Estimates for ideal, clean interfaces

TiH2(101)/Nb3Ge(100)
functional: ML-r²SCAN+rVV10
work of separation: 2.7 J/m²

Ru(0001)/TaO2(110)
functional: ML-r²SCAN+rVV10
work of separation: 2.24 J/m²